Surrogate-model predictions

{"formula": "4H-silicon carbide", "case": "As_Si-Ba_Si complex", "xc": "surrogate hybrid DFT (HSE06)", "pairing energy (isolated defects minus complex) for As_Si^{•} + Ba_Si′′ -> (As_Si-Ba_Si)′ [eV]": 0.9}
{"formula": "baddeleyite-type hafnium oxide", "case": "Al_Hf-O_i complex", "xc": "surrogate hybrid DFT (HSE06)", "remark": "shallow levels aren't counted", "acceptor level (-1/0) above E_v [eV]": 1.48}
{"formula": "monoclinic zirconia", "case": "Mo_Zr-P_O complex", "xc": "ML-predicted hybrid DFT (HSE06)", "remark": "shallow levels aren't counted", "transition level (+7/+8) below E_c [eV]": 5.02}